{"compound": "AgBr(100) [Fm-3m] on a GeO2(100) [P42/mnm] substrate", "method": "ML-r²SCAN+rVV10 with HSE06 band edges", "valence band offset (AgBr relative to GeO2) [eV]": 3.4}
{"compound": "CsH(100) [Fm-3m] on a CaF2(110) [Fm-3m] substrate, lattice match 2", "method": "ML-r²SCAN+rVV10 with HSE06 band edges", "valence band offset (CsH relative to CaF2) [eV]": 4.7}
{"compound": "KYS2(0001) [R-3m] on a PbS(110) [Fm-3m] substrate", "method": "ML-r²SCAN+rVV10 with HSE06 band edges", "valence band offset (KYS2 relative to PbS) [eV]": -0.2}
{"compound": "AlP(110) [F-43m] on a CuInSe2(110) [I-42d] substrate", "method": "ML-r²SCAN+rVV10 with HSE06 band edges", "valence band offset (AlP relative to CuInSe2) [eV]": -0.7}
{"compound": "ScF3(110) [Pm-3m] on a LaInO3(110) [Pnma] substrate", "method": "ML-r²SCAN+rVV10 with HSE06 band edges", "valence band offset (ScF3 relative to LaInO3) [eV]": -3.4}
{"compound": "InGaSb2(100) [P-4m2] [zincblende (110)] on a Ta3N5(110) [Cmcm] substrate", "method": "ML-r²SCAN+rVV10 with HSE06 band edges", "valence band offset (InGaSb2 relative to Ta3N5) [eV]": 1.8}
{"compound": "P63/mmc BaAgSb(10-12) on Pbcn BiVO4(001)", "method": "ML-r²SCAN+rVV10 with HSE06 band edges", "valence band offset (BaAgSb relative to BiVO4) [eV]": 3.6}
{"compound": "Ba3As2O8(0001) [R-3m] on a SnO2(100) [P42/mnm] substrate", "method": "ML-r²SCAN+rVV10 with HSE06 band edges", "valence band offset (Ba3As2O8 relative to SnO2) [eV]": 2.5}
{"compound": "BaZnO2(10-10) [P3121] on a Ge(100) [Fd-3m] substrate", "method": "ML-r²SCAN+rVV10 with HSE06 band edges", "valence band offset (BaZnO2 relative to Ge) [eV]": -2.8}
{"compound": "BaSrTi2O6(110) [I4mm] [perovskite (100)] on a BaTiO3(100) [Amm2] substrate", "method": "ML-r²SCAN+rVV10 with HSE06 band edges", "valence band offset (BaSrTi2O6 relative to BaTiO3) [eV]": 0.2}
{"compound": "Sc2O3(110) [Ia-3] on a Ba2ZnBi2(010) [Ibam] substrate", "method": "ML-r²SCAN+rVV10 with HSE06 band edges", "valence band offset (Sc2O3 relative to Ba2ZnBi2) [eV]": -4.3}
{"compound": "Fm-3m Cs2PtCl6(110) on P-4m2 HgCdTe2(001) [zincblende (100)]", "method": "ML-r²SCAN+rVV10 with HSE06 band edges", "valence band offset (Cs2PtCl6 relative to HgCdTe2) [eV]": -2.7}